| Compound | Symmetry | Case | Method | Ionization energy [eV] |
|---|---|---|---|---|
| ordered Mo0.5W0.5S2 (10-12) surface | P6_3/mmc | from the bulk band edges | ML-r2SCAN+rVV10 | 5.32 |